| Formula | Space group | System | Theory | Result |
|---|---|---|---|---|
| tetragonal Lu$_4$PdZn$_3$ | No. 139 | - | ML-r2SCAN | bulk modulus 82 GPa |
| 3C-Ag | - | V at infinite dilution | ML-r2SCAN | heat of solution with respect to the pure elemental solute 1.01 eV |